# Estimates from a network trained on simulations for known or invented materials

ML-r²SCAN, quasi-harmonic to first order run on La2CoP in Amm2 finished: average linear CTE at 300 K (r2SCAN) = 11.3 10⁻⁶/K
ML-r²SCAN+U run on Ba₃La₃Ti₄NbO₁₈ in R3m finished: average linear thermal expansivity at T = 300 K = 11.4 10⁻⁶/K
ML-r²SCAN+rVV10, quasi-harmonic to first order run on K₅Bi₄ in C2/m finished: average linear CTE at 300 K (r2SCAN) = 27.8 10⁻⁶/K
ML-r²SCAN, quasi-harmonic to first order run on Li₈Ta₃W₂Sb₅O₃₀ in P1 finished: average linear CTE at 300 K (r2SCAN) = 8.5 10⁻⁶/K
ML-r²SCAN run on Ta2Nb8Co3Mo8W3 in Cmcm finished: average linear thermal expansivity at T = 300 K = 6.0 10⁻⁶/K
ML-r²SCAN run on K₂TiGa₂O₆ in P4/mmm finished: average linear thermal expansivity at T = 300 K = 11.7 10⁻⁶/K
ML-r²SCAN, quasi-harmonic to first order run on K₄Ga₃AlO₈ in Pca2₁ finished: average linear CTE at 300 K (r2SCAN) = 12.9 10⁻⁶/K
ML-r²SCAN run on W7Os in Im-3m finished: average linear thermal expansivity at T = 300 K = 4.8 10⁻⁶/K